Estimates for ideal, clean interfaces

## Fd-3m Ag2MoO4(111) on P63mc GaN(0001)A
ML-r²SCAN+rVV10 results
separation work: 1.75 J m-2

## hexagonal MoTe2 (0001)/cubic LiZnN (110) interface
ML-r²SCAN+rVV10 results
separation work: 0.42 J m-2

## Fm-3m TaN(100) on Fm-3m BaS(100)
ML-r²SCAN+rVV10 results
remark: this method failed a lab check: work of separation
separation work: 0.95 J m-2

## cubic LiBr (100)/tetragonal SrCu2O2 (101) interface
ML-r²SCAN+rVV10 results
separation work: 0.53 J m-2

## Pm-3m PrHg(110) on Pnnm Ti2Se(110)
ML-r²SCAN+rVV10 results
separation work: 2.23 J m-2

## cubic SrTiO3 (100)/tetragonal AgAuF4 (100) interface
ML-r²SCAN+rVV10 results
separation work: 1.07 J m-2

## Fm-3m Ag(111) on F-43m CdSe(111)A
ML-r²SCAN+rVV10 results
remark: this method failed a lab check: work of separation
separation work: 0.85 J m-2

## SiC (110) (zinc blende structure)/Nb (110) interface
ML-r²SCAN+rVV10 results
remark: this method failed its lab check
ideal work of separation (W_sep): 3.94 J m-2